Approximate values from a learned model for possibly hypothetical materials

Q: What does ML-r2SCAN+rVV10 give for HfMg5U3Zn6O22 in Cmcm?
A: The ΔEf is -2.73 eV per atom.